# A fitted model's guesses for real and hypothetical materials

ScAlGaCu2Au (space group P63/mmc) / ML-GGA-PBEsol / bulk modulus: 122 GPa
monolayer ZrSe2 on a Tl(0001) electrode / ML-r²SCAN+rVV10 / unrelaxed work of separation: 0.6 J/m²
BaZnSnSe4 (space group Cm) / ML-r²SCAN / energy of formation: -1.1 eV/atom
HgBeTeS (space group I212121), (0 0 1) surface plane / ML-r²SCAN+rVV10 / ionization energy: 5.5 eV
Lu3Mn8Rh6W3 (space group Amm2) / ML-GGA-PBEsol / energy of formation: -0.2 eV/atom
Tc3Pt on Al2O3 / ML-r²SCAN (remark: a learned potential made the glass) / unrelaxed work of separation: 1.9 J/m²
amorphous Sc0.8Ti0.2O1.6 on GaN / ML-r²SCAN with hybrid band edges (remark: a learned potential made the glass; this method failed a lab check) / electron barrier: 1.4 eV
amorphous 64HfO2·19ZrO2·17MgO / ML-r²SCAN with HSE06's shift (remark: a learned potential made the glass; this method failed a lab check) / estimated Tauc gap: 5.4 eV
KRbTl2I4Br4 (space group Cmm2) / ML-r²SCAN+rVV10 / hole mass: 1.6 m_e
La2PtCu3 (space group Fmmm) / ML-r²SCAN / plasma frequency: 4.2 eV
BaMo2TeO8 (space group P21/c), Mo_{Te} defect / ML-HSE (remark: further charges may be stable) / transition level above valence band (0/-1): 2.7 eV
YTi2TaO8 (space group P-1) / ML-r²SCAN / bulk modulus: 174 GPa
CdPdO3 (space group Cmmm) / ML-r²SCAN / energy of formation: -0.8 eV/atom
Al3Sc(111)/TiO2-terminated cubic perovskite-type BaTiO3(001) / ML-r²SCAN+rVV10 with HSE06 band edges / electron barrier: -0.1 eV
BeCu on ZnO(000-1) / ML-r²SCAN with HSE06 band edges (remark: this method failed a lab check) / electron barrier: 0.2 eV
K2ZrZnIn2Se6 (space group R-3) / ML-r²SCAN+rVV10 / shear modulus: 20 GPa